Properties predicted by machine learning (not calculations).

Calculations on the (01-12) surface plane of rhombohedral SrCd2O3 [R-3m, No. 166] (from the bulk band edges) with ML-hybrid DFT (HSE06) yield an electron affinity of 3.13 eV.
Calculations on the (100) surface plane of monoclinic Ti2VO5 [C2/c, No. 15] (from the bulk band edges) with ML-r2SCAN+U yield an electron affinity of 3.71 eV.